Surrogate-model predictions

Task: estimate the ML-estimated HSE06 result for the 0 state of vacancy-assisted As on Si sites (with V_Si) in SiC (space group P63mc) (4H).
Answer: hopping barrier for long-range diffusion 5.11 eV

Q: What does ML-predicted r2SCAN give for substitutional Sc on the Cd sublattice diffusing with a Cd vacancy, q = -1 in zinc-blende CdTe?
A: The migration barrier is 1.19 eV.

Q: What does ML-r2SCAN give for F interstitial in fcc Ir?
A: The rate-limiting migration barrier is 1.18 eV.

Task: estimate the ML-estimated r2SCAN result for Bi_int in charge state +1 in zinc-blende ZnS.
Answer: kinetic barrier to long-range diffusion 0.82 eV